# Surrogate-model predictions (not calculations)

| compound | space group | theory | result |
|---|---|---|---|
| orthorhombic CaMg6Al | Amm2 | ML-r2SCAN meta-GGA | interband ε2 (1 eV) 64 |
| monoclinic C18H10Br4 | C2/c | ML-r2SCAN with spin–orbit coupling | valence spin splitting 0.00 meV |
| monoclinic Sr2Ir2GaSn3 | Cm | ML-r2SCAN meta-GGA | longitudinal sound speed 3.64 km/s |
| orthorhombic AlSi2Bi | P2221 | ML-r2SCAN+rVV10 | daylight through a 10 nm film 24.4 % |